Machine-learning estimates for real and hypothetical materials (not calculations).

Calculations on MgNi5As2 (space group I4/mmm) with ML-DFT (r2SCAN) yield a DOS at the Fermi level of 0.590 per eV per atom.
With ML-DFT (r2SCAN), we obtain for Ti3C4 (space group P21/m) a DOS at the Fermi level of 0.191 per eV per atom.